Machine-learning estimates for known or invented materials:

[ML-r2SCAN] Al1 Hf1 Nb2 in P21/m: lowest bare plasma energy over all polarisations = 3.12 eV